ML estimates for real and hypothetical materials:

Calculations on the (10$\bar{1}$1) face of Tm$_2$Ca$_2$Te$_5$ (P$\bar{3}$m1, #164) with ML-r2SCAN+rVV10 (remark: 4f levels left out) yield an ionization energy of 5.23 eV.

Calculations on the (001) surface of Cs2MgSnTe4 (Fddd) with ML-r2SCAN+rVV10 yield an ionization energy of 4.76 eV.

With ML-r2SCAN+rVV10, we obtain for the (001) face of SnGa$_2$Te$_4$ (P4$_2$mc, #105) an ionization energy of 5.01 eV.

With ML-r2SCAN+rVV10, we obtain for the (101) face of ZrTl$_2$O$_3$ (Pnma, #62) an ionization energy of 4.82 eV.

With ML-r2SCAN, we obtain for the (10-12) surface of HfTi2O5 (P3) an ionization energy of 3.52 eV.

Calculations on the (111) face of HgPbTlAs$_2$S$_5$ (P$\bar{1}$, #2) with ML-r2SCAN yield an ionization energy of 5.37 eV.

With ML-r2SCAN, we obtain for the (010) face of TbCN$_2$F (Cmcm, #63) (remark: 4f levels left out) an ionization energy of 6.56 eV.

Calculations on the (101) surface of AgSn3Co2O4(BO3)2 (P21/c) with ML-r2SCAN+U yield an ionization energy of 5.26 eV.

With ML-r2SCAN+rVV10, we obtain for the (105) face of Ca$_2$Cs$_7$H$_{11}$ (I4/mmm, #139) an ionization energy of 3.49 eV.

Calculations on the (20$\bar{1}$) face of ZnMg$_4$S$_5$ (C2/m, #12) with ML-r2SCAN+rVV10 yield an ionization energy of 5.77 eV.

Calculations on the (100) face of Ho$_2$TeS$_5$ (P2$_1$/m, #11) with ML-r2SCAN+rVV10 (remark: 4f levels left out) yield an ionization energy of 5.78 eV.

Calculations on the (110) face of Ga$_2$Te$_5$ (I4/m, #87) with ML-r2SCAN yield an ionization energy of 5.31 eV.

Calculations on the (010) face of MoFe$_2$Se$_4$O$_2$ (Cmcm, #63) with ML-r2SCAN+U+rVV10 yield an ionization energy of 5.78 eV.

With ML-r2SCAN, we obtain for the (10-1) surface of Ca2LaF7 (P21/m) an ionization energy of 8.31 eV.

With ML-r2SCAN+D4, we obtain for the (102) face of SnPdNa$_2$Se$_4$ (I4/mcm, #140) an ionization energy of 4.92 eV.

Calculations on the (10$\bar{1}$) face of PtCuO$_2$ (C2/m, #12) with ML-r2SCAN yield an ionization energy of 5.33 eV.